Estimates, from a fitted model

# ML-estimated χ [eV]; ML-estimated highest Raman-active frequency [wavenumbers]; ML-estimated Young's modulus [GPa]
I2AuC3SNCl3 = 3.88, 1700, 12.4
dysprosium(III) selenide = 4.18, 210, 83
beryllium phosphide = 3.28, 680, 178
Zn1.24Pb0.76C2 = 3.73, 1100, 102
CsHgSe3C3N3 = 3.07, 2100, 14.6
Au0.95CsPt0.05 = 1.70, 85, 18.9
Ce3NaSiS7 = 3.22, 510, 76
PbRhTe = 4.43, 210, 123
SnH5SBr3N2 = 3.77, 2600, 17.7
BaSiIn2S6 = 3.57, 540, 51
H8GeI4C6N4 = 3.66, 3200, 12.7
Li6SnCNF3 = 1.52, 1100, 76
Ge0.85Sn0.15Se = 4.09, 230, 40.7
Na2Ca3Te4 = 2.17, 210, 42.3
Bi6Mo2O15 = 3.45, 910, 83
CH5N2SnCl3 = 3.41, 3000, 14.9
Fe3MgO13S3 = 3.15, 1200, 105
PbHgGeSe4 (Ama2, No. 40) = 4.33, 270, 38.2